These notes report only estimates from a machine-learned model of what the named methods would give, not calculations or measurements. Some random noise has been added.

Within ML-r2SCAN+rVV10, the work of separation (relaxed separated slabs minus the joined interface, per unit area, with the impurity on its preferred side) for Cu (111)/RuO2 (110) with 2.6 atoms/nm² of O between film and substrate (remark: this method has passed no lab check, and failed one on pairs that react) comes to 1.5 J/m².
The value we adopt for the ML-r2SCAN interfacial work of separation of Ru (0001) on Pd-ended PdCoO2 (0001) with Cl at a dose of 4.2e14 cm^-2 between them (remark: not checked against measurements) is 1.0 J/m².
With the ML-r2SCAN functional, the relaxed work of separation (impurity left on the energetically preferred surface) for the Cu3Au (111)/Co-ended CoSi (111) interface with 3.0e14 N atoms per square centimetre (remark: not checked against measurements) works out to 1.81 J/m².
Going by ML-r2SCAN+rVV10, the interfacial work of separation (both surfaces relaxed, impurity retained by the one that binds it more strongly) for the Ir (001)/corundum-type Ga2O3 (11-20) interface after the addition of O at a dose of 1.2e15 cm^-2 (remark: this method failed a lab check: a work of adhesion's change between two substrates) should be 0.78 J/m².
The ML-r2SCAN+rVV10 result for the relaxed work of adhesion of an overlayer of Ta (110) on MgO (110) with an amount of B equivalent to 3/4 ML at the buried interface (remark: this method failed a lab check: a work of adhesion's change between two substrates) is 2.54 J/m².
The short answer is that the ML-r2SCAN separation energy per unit area (after relaxation, impurity kept on the side that minimizes the energy) for the Cu (001)/TaN-ended Ta2N (-12-11) stack with 2.9e14 N atoms per square centimetre between the layers (remark: not checked against measurements) is 2.2 J/m².
When Pt (001)/RuO2 (110) with 5.1 atoms/nm² of B between film and substrate (remark: not checked against measurements) is treated with ML-r2SCAN, the separation energy per unit area (after relaxation, impurity kept on the side that minimizes the energy) is 1.6 J/m².
For a system consisting of an overlayer of Os (0001) on YF3 (001) with 6.9e14 O atoms per square centimetre at the buried interface (remark: not checked against measurements), the ML-r2SCAN relaxed separation work is 0.2 J/m².
We report the ML-r2SCAN+rVV10 impurity-modified work of separation for a layer of In (101) on a substrate of Ti5Si3 (10-10) with an amount of B equivalent to 1.27 ML sandwiched between them (remark: this method has passed no lab check, and failed one on pairs that react) as about 1.36 J/m².
Checked the ML-r2SCAN relaxed separation work for the K (110)/LaB6 (111) boundary decorated with 12.1 atoms of H per square nanometre (remark: not checked against measurements) and got about 0.8 J/m².
The relaxed film-substrate work of separation for Ta (110) on YAlO3 (100) with 0.40 ML of Cl trapped beneath the film (remark: not checked against measurements), according to ML-r2SCAN, is 0.2 J/m².
In ML-r2SCAN, the film-substrate work of separation (including relaxation, with the impurity remaining on the surface where it is more stable) associated with the Ni (111)/AlN (10-10) junction incorporating 0.21 ML of O (remark: not checked against measurements) is 1.48 J/m².
Our ML-r2SCAN+rVV10 estimate of the impurity-modified work of separation for the Ru (0001)/C-ended WC (0001) interface after the addition of C at a coverage of 0.58 ML (remark: this method has passed no lab check, and failed one on pairs that react) is about 3.3 J/m².
For the Cr (110)/Ni2Si (100) interface after the addition of 8.7e14 N atoms per square centimetre (remark: this method has passed no lab check, and failed one on pairs that react), the relaxed work of separation (cost per unit area of detaching the film, with the impurity on the more favourable face) at the ML-r2SCAN+rVV10 level of theory is 2.1 J/m².
Entry for an interface holding 1.4e15 F atoms per square centimetre between Ta (110) and C-ended Ti3AlC (111) (remark: this method has passed no lab check, and failed one on pairs that react): ML-r2SCAN+rVV10 relaxed adhesion energy (work per area to split the interface, minimized over which surface keeps the impurity) = 1.66 J/m².
Going by ML-r2SCAN+rVV10, the work of separation (relaxed, with the impurity staying on whichever surface gives the lower energy) for the Ag (001)/V2C (110) interface after the addition of Si impurities at 1.4e15 cm⁻² (remark: this method has passed no lab check, and failed one on pairs that react) should be 2.1 J/m².
ML-r2SCAN+rVV10 | the Sb (0001)-on-Ta-ended Ta2N (10-11) interface carrying 1.3e15 atoms/cm² of N (remark: this method has passed no lab check, and failed one on pairs that react) | work of adhesion (energy per area to part the interface into relaxed surfaces, leaving the impurity where the energy is lower) | 0.48 J/m²
